Learned estimates of DFT results for real and hypothetical materials (not simulated directly):

[ML-r2SCAN+rVV10] vacancy-ordered double perovskite Cs2TeI6: elastic anisotropy index Aᵁ = 0.5
[ML-r2SCAN+rVV10] Sr2CeSnPo2Se2O2 (space group R-3m): FM stabilisation energy against the most favourable competing order = -2 meV per magnetic atom
[ML-r²SCAN] Sr3LaSn2O9 (space group P-3m1): estimated Eg^SOC = 0.0 eV
[ML-r²SCAN] Sr3Y2Hf2Sn2S14 (space group Imma): estimated smallest direct gap = 1.0 eV
[ML-r2SCAN+rVV10] Sr2Sc2GeBi2 (space group Cmmm): electrical resistivity times electron MFP = 180 ×10⁻¹⁶ Ω m²
[ML-r²SCAN] Zn4Mg3Pd (space group P4/mmm): interband part of Im ε(ω) at a photon energy of 1 eV = 58
[ML-r²SCAN] CoPt6Zn (space group P4/mmm): binding energy per atom relative to free atoms (SOC included) = 4.9 eV/atom
[ML-DD-RSH-CAM] Ca6GaN5 (space group P63/mcm), substitutional Pm on the Ca site (remark: further charges may be stable; 4f levels left out): Ec − ε(0/-1) = 0.0 eV
[ML-r2SCAN shifted to the HSE06 gap] Na2NpSi3O9 (space group P63/m): Δn(λ → ∞) = 0.03
[ML-r²SCAN] Mg3ScGaO6 (space group R3m): polaronic hole mass = 10 mₑ
[ML-r²SCAN] Sc3Zn15GaAg2Ir6 (space group P4/mmm): optical reflectivity R at 650 nm = 59 %
[ML-r²SCAN] Cu2In2Te3S (space group C2): estimated slope of the minimum direct gap vs. ln(V/V0) = -2.9 eV
[ML-r2SCAN+rVV10 shifted to the HSE06 gap] Li2CaCeCl8 (space group P-1): direct absorption onset at α = 10 μm⁻¹ = 3.3 eV
[ML-r²SCAN] Ti5CuSn4 (space group P4/mmm): Debye characteristic temperature = 385 K
[ML-r²SCAN] IrSc5 (space group Cmmm): elastic constant C33 = 109 GPa
[ML-r2SCAN shifted to the HSE06 gap] CaAgAs (space group Pnma): direct absorption onset at α = 10 μm⁻¹ = 1.8 eV